formula	symmetry	theory	heat of formation [eV/atom]
tetragonal MnTi3N3	P4/nmm	ML-DFT-r2SCAN	-1.62